crystal	space group	method	remark	result
Ba<sub>3</sub>Y on an a-HfSiO<sub>4</sub> substrate	-	ML-r2SCAN meta-GGA	a learned potential made the glass; this method failed a lab check	effective gate work function φ<sub>m</sub>,eff 3.61 eV
P63/mmc Pt2B(0001) on P-3m1 SnSe2(0001)	-	ML-r2SCAN+rVV10 with HSE06 band edges	this method failed a lab check	n-type Schottky barrier height 0.19 eV
Rh(100)/ZrS<sub>3</sub> monolayer	-	ML-r2SCAN+rVV10	-	unrelaxed separation energy per unit area 3.62 J/m²
film of P-6m2 TaN(11-20) on C2/c Y<sub>2</sub>GeO<sub>5</sub>(20-1)	-	ML-r2SCAN+rVV10	this method failed a lab check	W<sub>sep</sub> 2.24 J/m²
Nb<sub>12</sub>Li<sub>9</sub>Mg<sub>2</sub>RbO<sub>24</sub>	P-31m	ML-r2SCAN meta-GGA	-	elastic shear modulus 105 GPa
SrSbTeO<sub>6</sub>	P-31c	ML-r2SCAN meta-GGA	-	bulk modulus B<sub>0</sub> 91 GPa
ordered Al<sub>0.25</sub>Ga<sub>0.75</sub>Sb	P-43m	ML-r2SCAN+rVV10	-	α<sub>V</sub>/3 at 300 K 5.9 10⁻⁶/K
FeGa<sub>15</sub>Nb<sub>7</sub>Zr<sub>44</sub>	P3	ML-r2SCAN meta-GGA	-	predicted band gap 0.00 eV